Estimates, from a fitted model

ML-estimated ion-clamped dielectric constant
CuWON2 = 8.6
LiCuHgSnTe4 = 10.8
Gd2CoO4 = 4.59
CuAs2 = 16.7
Ba2Mn2Te3WO12 = 4.19
As2S2.7Sr0.3 = 7.0
MnBO3 = 4.34
Li9GdS6 = 4.34
K2Nb2MoO8 = 4.10
V4SiO8 = 5.2
Ru0.96Gd0.04O1.9 = 14.6
Na3InF6 = 1.83
EuSe0.16S0.84 = 5.7
SeBr6 = 5.7
Tl4CoF12 = 2.86
NiPt(BO3)2 = 4.49